Estimated by a model fitted to DFT

formula	method	remark	work of separation [J m⁻²]
Pm-3m Ni3Ge(110) on Immm Sr2PdO3(001)	ML-estimated r2SCAN+rVV10	this method failed a lab check: work of separation	1.88
Y₄C₅(010)/Mg(0001) interface	ML-estimated r2SCAN+rVV10	-	1.72
Pm-3m VTc(110) on Pm-3m BaNbO3(100)	ML-estimated r2SCAN+rVV10	-	2.62
InP(100)/Ag₃PO₄(100) interface	ML-estimated r2SCAN+rVV10	-	1.48
P63/mmc Zn(0001) on P-6m2 WC(10-11)	ML-estimated r2SCAN+rVV10	-	2.7
LiCl(100)/PbZrO₃(001) interface	ML-estimated r2SCAN+rVV10	-	0.79
Ti₃O(10-10)/TiO₂(101) [I4₁/amd] interface	ML-estimated r2SCAN+rVV10	this method failed a lab check: work of separation	2.62
Pnma K2SO4(100) on I-42m Cu2HgGeS4(103)	ML-estimated r2SCAN+rVV10	-	0.47